Rough figures, taken from calculations and perturbed at random

The Hᵢ-Nᵢ complex in 4H-SiC was studied in approximate DFT-HSE06 (remark: N_i can rearrange into a lower defect), where its pair binding energy for neutral pair from neutral constituents (isolated defects minus complex) equals 3.81 eV.
The F_O-Ga_Al complex in alpha-Al₂O₃ (No. 167) was studied in approximate DFT-HSE06, where its pair binding energy for neutral pair from neutral constituents (isolated defects minus complex) equals 1.43 eV.
Within approximate DFT-HSE06, the Nb_Zr-V_Zr complex in monoclinic ZrO₂ (remark: v_Zr can rearrange into a lower defect) is found to have a pair binding energy for (Nb_Zr–V_Zr)′′′′ from Nb_Zr× + V_Zr′′′′ (isolated defects minus complex) of 0.14 eV.
Within approximate DFT-HSE06, F on S's site next to N on S's site in 2H-MoS2 (P63/mmc) is found to have a pair binding energy for (F_S–N_S)′ from F_S× + N_S′ (isolated defects minus complex) of 0.14 eV.
Within approximate DFT-HSE06, the P_Te-P_Te complex in sphalerite ZnTe is found to have a pair binding energy for (P_Te–P_Te)× from P_Te′ + P_Te′ + 2 h⁺ (isolated defects minus complex) of 0.12 eV.
Within approximate DFT-HSE06, the V_Ga-V_P complex in zincblende GaP (No. 216) (remark: v_Ga can rearrange into a lower defect; v_P can rearrange into a lower defect) is found to have a pair binding energy for Fermi level at the valence band maximum (isolated defects minus complex) of 2.11 eV.
The N_O-Sr_Hf complex in monoclinic HfO₂ was studied in approximate DFT-HSE06 (remark: N_O–Sr_Hf(0) has rearranged away from the named sites; the host may rearrange around N_O–Sr_Hf(0); the host may rearrange around Sr_Hf(0)), where its pair binding energy for neutral pair from neutral constituents (isolated defects minus complex) equals 2.65 eV.
The Si_Sc-V_O complex in cubic Sc₂O₃ was studied in approximate DFT-HSE06, where its pair binding energy for Fermi level at the conduction band minimum (isolated defects minus complex) equals 2.08 eV.